Machine-learning estimates, not calculations

Within estimated r²SCAN+rVV10, fcc Cu(111) on rhombohedral ZnTiO3(0001) (remark: this method failed a lab check: work of separation) is found to have a work of separation of 1.08 J/m². Within estimated r²SCAN+rVV10, hcp Os(0001) on tetragonal Mn2Au(001) is found to have a work of separation of 4.35 J/m². Within estimated r²SCAN+rVV10, fcc Co(100) on orthorhombic Pd3S(001) is found to have a work of separation of 3.17 J/m². Within estimated r²SCAN+rVV10, Pnma TiB(101) on P-6m2 MoP(10-11) is found to have a work of separation of 4.12 J/m². rhombohedral As(0001) on orthorhombic KAuO2(011) was studied in estimated r²SCAN+rVV10 (remark: this method failed a lab check: work of separation), where its work of separation equals 0.41 J/m². hexagonal ZrB2(10-11) on cubic Cu3NbS4(110) was studied in estimated r²SCAN+rVV10 (remark: this method failed a lab check: work of separation), where its work of separation equals 1.64 J/m². orthorhombic AlGaN2(010) [wurtzite (10-10)] on cubic RuGe(100) was studied in estimated r²SCAN+rVV10, where its work of separation equals 2.31 J/m². Within estimated r²SCAN+rVV10, Im-3m Nb(100) on C2/m NbAs2(20-1) is found to have a work of separation of 4.05 J/m². orthorhombic V2C(111) on tetragonal PtS(110) was studied in estimated r²SCAN+rVV10 (remark: this method failed a lab check: work of separation), where its work of separation equals 3.83 J/m². Within estimated r²SCAN+rVV10, monoclinic PrCuS2(001) on tetragonal ZrO2(101) is found to have a work of separation of 0.92 J/m². WC-type ZrTe(11-20) on cubic Ir(111) was studied in estimated r²SCAN+rVV10, where its work of separation equals 3.07 J/m². Within estimated r²SCAN+rVV10, tetragonal MoO2(001) on orthorhombic CaTi2O4(001) is found to have a work of separation of 1.73 J/m². Within estimated r²SCAN+rVV10, tetragonal TiH2(101) on orthorhombic MgSiN2(100) (remark: this method failed a lab check: work of separation) is found to have a work of separation of 1.61 J/m². Within estimated r²SCAN+rVV10, P-3m1 PdTe2(0001) on P63/mmc Ti2AlN(0001) is found to have a work of separation of 3.02 J/m². P63mc BeO(0001)A on R-3m Ba3P2O8(0001) was studied in estimated r²SCAN+rVV10, where its work of separation equals 1.77 J/m². cubic Ge(111) on cubic KZnF3(100) was studied in estimated r²SCAN+rVV10, where its work of separation equals 0.71 J/m².